# ML estimates

ML-DFT (r2SCAN) predicts that monoclinic ordered Ba₀.₅Sr₀.₅Hf₀.₅Zr₀.₅O₃ (space group P2₁) has an electronic permittivity of 4.32. ML-r2SCAN+rVV10 gives amorphous Ge37In11Te52 (remark: a learned potential made the glass) a density of 5.62 g/cm³. ML-DFT (r2SCAN) predicts that tetragonal MgPtMoO₆ (space group I4₁/amd) has a predicted band gap of 0.95 eV. ML-r2SCAN+rVV10 gives a neutral H-site vacancy in triclinic H₂₁C₂₂N₅O₉ (space group P1̄) (H-rich limit) a formation energy of 1.64 eV. ML-DFT (r2SCAN) gives tetragonal Li₂BeSnS₄ (space group I4̄2m) a bulk modulus of 50.6 GPa. ML-DFT (r2SCAN) gives tetragonal Mn₂Rh₂IrPtAl₂ (space group P4̄m2) a formation energy of -0.85 eV per atom. ML-DFT (r2SCAN) predicts that a dilute Cu solute in La (space group P63/mmc) has a heat of solution from its element of 0.44 eV. ML-DFT (r2SCAN) predicts that cubic CoIrBe₂ (space group Fm3̄m) has a phonon-limited resistivity at 300 K of 6.3 μΩ cm. ML-r2SCAN+rVV10 predicts that glassy In₂₉Te₅₂Se₁₉ (at.%) (remark: a learned potential made the glass) has a density of 5.65 g/cm³. ML-r2SCAN+rVV10 gives monoclinic ordered FeSb₀.₂₅As₀.₇₅(110) (space group Pc) a work function of 4.86 eV. ML-r2SCAN+rVV10 gives a neutral Br vacancy in Cs9Na2Li3Br14 (space group Pnma) (Br-rich) a formation energy of 4.00 eV. ML-RPBE gives tetragonal SmCo₄Sb₆(001) (space group I4̄2m) an adsorption energy of H by RPBE of -0.24 eV. ML-DFT (r2SCAN) predicts that SnGe2Si (space group I-42d) has a static dielectric constant of 16.6. ML-DFT (PBEsol) predicts that orthorhombic TiMoPd₆ (space group Pmm2) has a formation energy of -0.35 eV per atom. ML-DFT (r2SCAN) gives glassy Si₀.₈₆Y₀.₀₆B₀.₀₆Ta₀.₀₂O₁.₃₇N₀.₃₉ (remark: a learned potential made the glass) a static dielectric constant of 5.51. ML-DFT (r2SCAN) predicts that orthorhombic La₃AlGe(130) (space group Pmc2₁) has a surface energy of 0.91 J/m². ML-DFT (r2SCAN) predicts that CoF3 (space group R-3c) has a mean linear thermal expansion at 300 K of 21.4 ppm/K. ML-r2SCAN+rVV10 gives the (110) surface of Li3CuAt4 (space group I-42m) an ionization energy of 5.52 eV. ML-DFT (r2SCAN) predicts that glassy (Al₂O₃)₀.₆₄₅(Y₂O₃)₀.₂₂₄(SiO₂)₀.₁₃₁ (remark: a learned potential made the glass) has a static dielectric constant of 10.5. ML-r2SCAN+rVV10 predicts that amorphous Ni77Si23 oxide (remark: a learned potential made the glass) has a Young's modulus of 95 GPa. ML-DFT (r2SCAN) predicts that orthorhombic Pu₃Ge₇O₂₀(511) (space group Cmmm) has an ionization energy of 6.50 eV. ML-r2SCAN+rVV10 gives monoclinic Si₇H₅F₂NO (space group P2₁) a formation energy of -0.85 eV per atom. an ML model of the study of a defect (r2SCAN+rVV10, against HSE06's band edges, with one trapped carrier's self-interaction removed) gives In replacing Cd in monoclinic CdZn₂Se₃ (space group Cc) (remark: further charges may be stable) a defect's formation energy in mid-gap, under the growth that favours it of -0.20 eV. ML-r2SCAN+rVV10 predicts that K2HgCl2F2 (space group I4/mmm) has an electron effective mass of 0.60 electron masses.